Q: What does ML-r2SCAN meta-GGA give for the interface between HfRh and β-Ga2O3(-201)?
A: The interface energy is -2.9 J/m².

Task: estimate the ML-r2SCAN meta-GGA result for the interface between TiB and F-terminated diamond(001).
Answer: interface energy -1.7 J/m²